Estimates, from a fitted model

For each compound: ML-estimated lattice contribution to the thermal conductivity [W/(m K)]; ML-estimated polycrystalline bulk modulus [GPa]; ML-estimated heat of formation [eV per atom]; ML-estimated highest phonon frequency [meV]
SrMg2Sb1.85O0.15 is 3.9, 41, -0.94, 33.8
La2InCo2 is 2.7, 59, -0.27, 27.8
VNiSn is 6.7, 130, -0.21, 32.3
Zn6CdSiP6 is 3.1, 75, -0.36, 54.8
CoBi2Cl is 1.5, 44, -0.31, 30.7
InSiS3 is 2.9, 36, -0.77, 75.7
InMo4Se8 is 3.6, 76, -0.70, 41.7
Mn2SnSe4 is 1.5, 44, -0.67, 27.8